ML-DFT-r2SCAN predicts that Cu<sub>2</sub>FeIn<sub>6</sub>Pt<sub>3</sub>Sr<sub>6</sub> (P-62m) has a volume-normalized absorption cross section of a small nanosphere in water (400–700 nm) of 23.1 μm²/μm³.
ML-DFT-r2SCAN gives CuSi<sub>3</sub> (R-3m) a volume-normalized absorption cross section of a small nanosphere in water (400–700 nm) of 7.75 μm²/μm³.
ML-DFT-r2SCAN gives Al<sub>2</sub>Au<sub>4</sub>V<sub>4</sub>Zn<sub>7</sub> (P4/mmm) a volume-normalized absorption cross section of a small nanosphere in water (400–700 nm) of 12.3 μm²/μm³.
ML-DFT-r2SCAN predicts that InLa<sub>2</sub>NRu (P4/mmm) has a volume-normalized absorption cross section of a small nanosphere in water (400–700 nm) of 23.2 μm²/μm³.
ML-DFT-r2SCAN predicts that LaAu2Al3 (P6/mmm) has a volume-normalized absorption cross section of a small nanosphere in water (400–700 nm) of 15.0 μm²/μm³.
ML-DFT-r2SCAN gives ReSiW (Pnma) a volume-normalized absorption cross section of a small nanosphere in water (400–700 nm) of 10.4 μm²/μm³.
ML-DFT-r2SCAN predicts that Be<sub>13</sub>Eu (Fm-3c) has a volume-normalized absorption cross section of a small nanosphere in water (400–700 nm) of 15.7 μm²/μm³.
ML-DFT-r2SCAN predicts that NiGe2Zn (P4mm) has a volume-normalized absorption cross section of a small nanosphere in water (400–700 nm) of 12.4 μm²/μm³.